# Learned estimates of DFT results for real and hypothetical materials

ML-r2SCAN+rVV10 with HSE06 band edges run on zinc sulfide (110) [F-43m]/Al4CS4(110) [Cmc2_1] interface finished: band offset VBM(ZnS) − VBM(Al4CS4) = -0.15 eV
ML-r2SCAN+U run on monoclinic Sr2NbV3O12 (Pm) finished: hole mass = 4.8 m_e